Estimates, from a fitted model

compound | ML-estimated thermal conductivity [W/(m K)]
Ho3Se4O12F (P63mc, hexagonal), 1.63
LiBr0.39Cl0.61, 1.61
SrLaS3CoF, 1.44
Cd3OSn, 12.4
MnAs2 (P21/c, monoclinic), 4.12
Ag3NaSe2, 0.356
Mg2YbAs2, 3.57
YbAsFe, 3.41
Ta4GeO4, 7.2
GaTi2AgO6, 2.01
CdCeTe3, 0.83
In5Sb3SnTe, 2.06
YSiSb, 15.9
ZnCo1.52Sn0.48S4, 2.64
RbAlS2, 1.66
AgP2Sm, 15.0
TiNa2O3, 2.85
Li0.95Na0.05F, 7.6
Sr4Ag0.237Cu0.711Mg, 7.2
Cu3As0.21Sb0.79S4, 2.76
Al2Ni, 91
Tb3K2Si2Se8I3, 0.63
AgPrRb2Br6, 0.350
Cu0.2Ag0.8I, 0.279
ScAgTe2, 1.00
Cs2I6Zr, 0.463
TaMnS3, 4.52
Ce2K3I6Cl3 (P-3m1, trigonal), 0.58
Sb4InPt4, 16.8
Gd1.95Cu0.05O3, 4.27
Zr3Ca20Ge2N20, 2.65
AgSm5S8, 1.24